Estimates, from a fitted model

Columns: ML-estimated formation energy [eV/atom]; ML-estimated volume per atom [Å^3]
CaO3Pu (Pnma): -3.47, 14.30
Al3Th: -0.42, 21.5
Na2O9Te2Th2Ti3: -2.95, 15.83
Co4Pu (Imma): -0.15, 13.73
NpF3: -4.07, 13.78
Cr3O15TeU: -1.87, 15.46
Na2Se4U: -1.26, 27.0
ThMg2O4: -3.47, 12.32
SrPuO3: -3.45, 15.48
HfPu2: -0.15, 22.6
H2S7U2: -1.03, 21.7
LiTh: 0.01, 25.9
S3Th5: -1.54, 25.6
MgU: 0.07, 24.5
Cl16PdTh3: -1.96, 29.0